| Compound | Symmetry | Case | Theory | Remark | (0/−1) acceptor level above the valence band [eV] |
|---|---|---|---|---|---|
| Li<sub>3</sub>MgTi<sub>2</sub>HgBi<sub>3</sub>Sb<sub>2</sub> | P-1 | Sn replacing Bi | ML-DFT-HSE06 | further charges may be stable | 0.01 |
| InAlAs2 | I-42d | Cr on As's site | ML-DFT-HSE06 | further charges may be stable | 0.82 |
| Cd<sub>5</sub>Se<sub>4</sub>S | R3m | S-on-Cd antisite | ML-DD-RSH-CAM | further charges may be stable | 1.74 |
| C6H8N4S | C2/c | N vacancy | ML-DFT-HSE06 | further charges may be stable | 3.07 |
| BaBi<sub>2</sub>O<sub>4</sub> | P2<sub>1</sub>/m | Cs replacing Ba | ML-DD-RSH-CAM | further charges may be stable | 1.15 |
| Cu<sub>2</sub>CdSiSeS<sub>3</sub> | Cm | Li replacing Cd | ML-DFT-HSE06 | further charges may be stable | 0.09 |
| LiAlW<sub>3</sub>O<sub>8</sub> | P3m1 | missing O atom | ML-DFT-HSE06 | further charges may be stable | 2.37 |
| Mg<sub>2</sub>TiSnO<sub>6</sub> | R-3 | S replacing O | ML-r2SCAN with HSE06 band edges | further charges may be stable | 4.71 |